Machine-learning estimates, not calculations

At the ML-estimated r2SCAN level, migration of interstitial Sn in SiC (space group P63mc) (4H, charge +4) shows a hopping barrier for long-range diffusion of 3.5 eV.